Machine-learning estimates, not calculations

formula, symmetry, system, functional, binding energy E_b (positive if bound) for Y_Hf⁰ + Li_i⁺¹ ⇌ (Y_Hf–Li_i)⁺¹ [eV]
monoclinic HfO2, P21/c, Li–Y defect pair (Li_i–Y_Hf), surrogate DFT-HSE06, 0.13